(130) Zr$_3$Sb surface (Cmcm) by ML-r²SCAN+rVV10 -> work function 3.87 eV